Approximate values from a learned model for real and hypothetical materials (not simulated directly).

Calculations on Na3LiGa4F16 (Pmn21) with ML-r²SCAN yield a first-order pressure coefficient of the electronic gap of 65 meV/GPa.
Calculations on AgNdSe2 (P2221) with ML-r2SCAN+rVV10 (remark: 4f levels left out) yield a first-order pressure coefficient of the electronic gap of -50 meV/GPa.
Calculations on C16H16V2F6N2O6Ge4 (P-1) with ML-r2SCAN+rVV10 yield a first-order pressure coefficient of the electronic gap of -37 meV/GPa.
With ML-r2SCAN+rVV10, we obtain for GeBi4O7 (Cm, #8) a first-order pressure coefficient of the electronic gap of -48 meV/GPa.
With ML-r2SCAN+U, we obtain for CuFe3O5 (Cmcm, #63) a first-order pressure coefficient of the electronic gap of -6 meV/GPa.
With ML-r2SCAN+U, we obtain for BaAlO3 (P4mm, #99) a first-order pressure coefficient of the electronic gap of 0 meV/GPa.
Calculations on GaGeMoO6 (P4_2nm, #102) with ML-r2SCAN+U yield a first-order pressure coefficient of the electronic gap of 2 meV/GPa.
With ML-r2SCAN+rVV10, we obtain for La2SnTe4 (C2/m, #12) a first-order pressure coefficient of the electronic gap of -106 meV/GPa.